Machine-learning estimates for real and hypothetical materials (not calculations)

At the ML-r2SCAN meta-GGA level, Sr2Mg3Zn3Ge3 (P-62m) shows a 633 nm reflectance of 47.7 %.